Values estimated by a neural network for materials that may not exist (not calculations).

At the ML-r2SCAN+U+rVV10 level, Fr2AgCrCl6 (P-3m1) shows a spin-orbit-corrected formation energy per atom of -1.69 eV/atom.

At the ML-r2SCAN shifted to the HSE06 gap level, ordered ZnTe0.5S0.5 (I-42d) shows a coefficient of direct absorption for 589 nm light of 0.0 per μm.

At the ML-r2SCAN+U level, Ni3SnO5 (P2_1/c) shows a V/N of 10.3 A^3/atom.

At the ML-r2SCAN+rVV10 level, AgY5Se8 (F-43m) shows an average sound velocity of 1.91 km s⁻¹.